crystal, method, remark, energy of formation ΔEf [eV atom⁻¹]
amorphous Ti46Al29Ta25 oxide, ML-r2SCAN+rVV10, a learned potential made the glass, -3.19